All values below are estimates from a machine-learned model of what the named method would give, not calculations or measurements. Some random noise has been added.

In the case of the Y_Si–Ni_Si complex in Si, the Eb (neutral defects, > 0 is attractive) from ML-predicted HSE06 hybrid DFT is 1.92 eV.
If you need the trap binding energy (last interstitial only, all species neutral, positive if trapped) for platinum at an interstitial site held at the BV complex in silicon, ML-predicted HSE06 hybrid DFT gives 5.06 eV.
The association energy (neutral pair from neutral constituents, > 0 is attractive) that ML-predicted HSE06 hybrid DFT assigns to a Mg–Ca defect pair (Mg_{Si}–Ca_{Si}) in zinc-blende Si0.5Ge0.5 (ordered alloy structure) is 0.86 eV.
The short answer is that the ML-predicted HSE06 hybrid DFT binding energy (positive if they attract) (between neutral defects) for interstitial Cl next to interstitial Pd in diamond cubic Si (Fd-3m) is 0.9 eV.
For substitutional Sn paired with an Au interstitial in α-Ge, the ML-predicted HSE06 hybrid DFT binding energy (positive if they attract) (between neutral defects) is about 0.08 eV.
The short answer is that the ML-predicted HSE06 hybrid DFT pairing energy (> 0 is attractive) for neutral defects for Ba on Si's site next to F on Si's site in diamond cubic Si (Fd-3m) is about 3.9 eV.
When the complex formed when a single sodium interstitial joins a monovacancy with four Bi substituted in its first shell in diamond cubic elemental silicon (Fd3̄m) (remark: all defects neutral) is treated with ML-predicted HSE06 hybrid DFT, the interstitial trapping energy is 0.91 eV.
The ML-predicted HSE06 hybrid DFT functional places the binding energy (neutral defects, positive if bound) for substitutional Ca paired with Ni in an interstitial position in silicon (Si) at about 2.1 eV.
Within ML-predicted HSE06 hybrid DFT, the total binding energy (energy released on assembling the neutral cluster from isolated neutral defects) for the dopant-decorated vacancy Zn3MgV in Ge comes to about 3.28 eV.
Next is Au on Ge's site next to interstitial Na in diamond-cubic Ge (Fd-3m), where ML-predicted HSE06 hybrid DFT puts the pair binding energy (neutral defects, energy cost of separating the pair) at about 1.23 eV.
Here the E_b (> 0 is attractive) for neutral pair from neutral constituents for a nearest-neighbor O_Si–Hf_i pair in elemental silicon-I is given by ML-predicted HSE06 hybrid DFT as about 2.9 eV.
Using ML-predicted HSE06 hybrid DFT, we find that the incremental interstitial binding energy for the vacancy-dopant cluster GeV in Si-I with a single zirconium interstitial attached (remark: all defects neutral) is about 3.18 eV.
We report the ML-predicted HSE06 hybrid DFT binding energy of the complex for neutral defects (positive = bound) for a defect pair of an interstitial vanadium atom and a Cr substitutional in Si-I as about 2.65 eV.
With exchange and correlation described by ML-predicted HSE06 hybrid DFT, the total association energy (energy released when the vacancy and all dopants come together, all species neutral) for a vacancy whose nearest neighbours include four Zn in diamond-cubic Ge is 3.87 eV.
